Estimates for ideal, clean interfaces

When cubic TiIr3(100)/rhombohedral MgAl2Se4(0001) is calculated with ML-predicted r2SCAN+rVV10 (remark: this method failed a lab check: work of separation), the work of separation is 1.33 J/m².

We ran ML-predicted r2SCAN+rVV10 on tetragonal BaTiO3(100)/cubic Rb2S(111) and found that its work of separation is 0.49 J/m².

When P-3m1 HfTe2(0001) on Pm-3m TmAu(100) is calculated with ML-predicted r2SCAN+rVV10, the work of separation is 1.58 J/m².

When rutile IrO2(100)/cubic SrN2O6(110) is calculated with ML-predicted r2SCAN+rVV10 (remark: this method failed a lab check: work of separation), the work of separation is 1.1 J/m².

When cubic LaPd3(100)/tetragonal BiOI(001) is calculated with ML-predicted r2SCAN+rVV10 (remark: this method failed a lab check: work of separation), the work of separation is 0.8 J/m².

When fcc Co(100)/perovskite Ti3AlC(100) is calculated with ML-predicted r2SCAN+rVV10, the work of separation is 4.11 J/m².

When hexagonal Ru7B3(10-10)/cubic Ar(100) is calculated with ML-predicted r2SCAN+rVV10 (remark: this method failed a lab check: work of separation), the work of separation is 0.21 J/m².

When Fm-3m Rh2P(100) on P-6m2 WN(10-10) is calculated with ML-predicted r2SCAN+rVV10, the work of separation is 3.09 J/m².

We ran ML-predicted r2SCAN+rVV10 on C2/m Sr2Ru3O10(100) on P6/mmm YCo5(0001) and found that its work of separation is 2.61 J/m².

When Pm-3m LuPd(111) on I4/mmm Sr4P2O(101) is calculated with ML-predicted r2SCAN+rVV10 (remark: this method failed a lab check: work of separation), the work of separation is 1.58 J/m².

We ran ML-predicted r2SCAN+rVV10 on La-terminated La2SiO5(010) with a Ni(111) overlayer (remark: this method failed a lab check: a work of adhesion's change between two substrates) and found that its work of separation is 1.28 J/m².

We ran ML-predicted r2SCAN+rVV10 on Pnma PdGe(101) on P42/mnm SnO2(100) (remark: this method failed a lab check: work of separation) and found that its work of separation is 1.13 J/m².

When orthorhombic Ag3Sn(001)/rhombohedral Bi(01-12) is calculated with ML-predicted r2SCAN+rVV10, the work of separation is 0.94 J/m².

When tetragonal ZnSnAs2(110)/cubic BaTe(100) is calculated with ML-predicted r2SCAN+rVV10, the work of separation is 0.42 J/m².

We ran ML-predicted r2SCAN+rVV10 on tetragonal Pb2ZrTiO6(110) [perovskite (100)]/orthorhombic FeP2(101) and found that its work of separation is 1.74 J/m².

We ran ML-predicted r2SCAN+rVV10 on monoclinic ZnV2O6(001)/orthorhombic ScAlN2(110) [wurtzite (10-10)] and found that its work of separation is 2.11 J/m².

We ran ML-predicted r2SCAN+rVV10 on rhombohedral Pt2Te3(0001)/hexagonal Ru(10-11) and found that its work of separation is 2.16 J/m².

When P6/mmm LaCu2(0001) on Pbca HfO2(010) is calculated with ML-predicted r2SCAN+rVV10 (remark: this method failed a lab check: work of separation), the work of separation is 1.86 J/m².

We ran ML-predicted r2SCAN+rVV10 on P42/mnm CrO2(101) on P63/mmc Ti2InN(0001) and found that its work of separation is 5.5 J/m².

We ran ML-predicted r2SCAN+rVV10 on tetragonal TiH2(101)/orthorhombic Cu3Sn(100) and found that its work of separation is 1.84 J/m².

We ran ML-predicted r2SCAN+rVV10 on Cmcm ZrSi2(021) on I4/mcm Pt3Ge(211) and found that its work of separation is 3.52 J/m².

We ran ML-predicted r2SCAN+rVV10 on tetragonal TlInSe2(211)/rhombohedral RbSmO2(10-14) and found that its work of separation is 0.65 J/m².

We ran ML-predicted r2SCAN+rVV10 on tetragonal BaTe2(112)/orthorhombic Ag3AsS4(110) and found that its work of separation is 0.55 J/m².

When orthorhombic LaYO3(100)/orthorhombic SrHfO3(010) is calculated with ML-predicted r2SCAN+rVV10, the work of separation is 1.56 J/m².